Machine-learning estimates, not calculations

rhombohedral Bi(01-12)/monoclinic Pd5B2(201) / ML-estimated r²SCAN+rVV10 / work of separation: 1.93 J/m^2
cubic Ir(111)/Heusler Co2MnGe(111) / ML-estimated r²SCAN+rVV10 / work of separation: 4.99 J/m^2
hexagonal AuSn(10-11)/cubic Li2AgSb(100) / ML-estimated r²SCAN+rVV10 (remark: this method failed a lab check: work of separation) / work of separation: 1.34 J/m^2
hexagonal ZrNi3(10-10)/tetragonal BaNb4O6(100) / ML-estimated r²SCAN+rVV10 / work of separation: 3.31 J/m^2